orthorhombic Gd3YO6 (Cmc2_1) by ML-HSE06, on the structure from r2SCAN, of the electrons alone, at long wavelengths => double refraction 0.039
KLuSc3Cr2Bi3O20 (P-3m1) by ML-r²SCAN => double refraction 0.137
monoclinic Rb2Ni2Si3O9 (Pc) by ML-r²SCAN => double refraction 0.033
monoclinic AuNb(PO4)2 (C2/m) by ML-HSE06 => double refraction 0.090
perovskite LuCrO3 by ML-r²SCAN => double refraction 0.046
monoclinic Sn2GeS4 (P2_1/c) by ML-HSE06 => double refraction 0.185
orthorhombic ZrTiSi2O8 (Pca2_1) by ML-r2SCAN and HSE06 => double refraction 0.080
monoclinic CuZn3InS5 (Cm) by ML-r2SCAN and r2SCAN+rVV10 => double refraction 0.044
orthorhombic SrSnTeS (Pmm2) by ML-HSE06 => double refraction 1.052
Cu2GeSiSeS3 (Cm) by ML-r2SCANh, of the electrons alone, at long wavelengths => double refraction 0.210
trigonal Cd3Fe3NbSi2O14 (P321) by ML-HSE06 => double refraction 0.083
rhombohedral CaBa(SO4)2 (R-3) by ML-HSE06 => double refraction 0.017
trigonal As2Al4O9 (P-3c1) by ML-HSE06, on the structure from r2SCAN+U, of the electrons alone, at long wavelengths => double refraction 0.047
K2LiYF6 (Fm-3m) by ML-HSE06 => double refraction 0.000
monoclinic ErNi2ScO5 (C2/c) by ML-HSE06 => double refraction 0.069
trigonal KLaMn(SeN)6 (P-31c) by ML-r²SCAN => double refraction 0.469
monoclinic CaBi2GeO6 (C2/m) by ML-HSE06 => double refraction 0.154
rhombohedral TiSeO3 (R3m) by ML-r2SCAN, of the electrons alone, at long wavelengths => double refraction 0.274
orthorhombic BaZnTe2O7 (Ama2) by ML-HSE06 => double refraction 0.197
tetragonal BaAg2F8 (I422) by ML-HSE06 => double refraction 0.092
K2As3 (Fmmm) by ML-HSE06 => double refraction 0.637
rhombohedral In4SiS8 (R3m) by ML-HSE06 => double refraction 0.021
orthorhombic Ni3HfO5 (Cmcm) by ML-HSE06, on the structure from r2SCAN+U, of the electrons alone, at long wavelengths => double refraction 0.057
trigonal Sr5Nb4O15 (P-3m1) by ML-r2SCANh, of the electrons alone, at long wavelengths => double refraction 0.125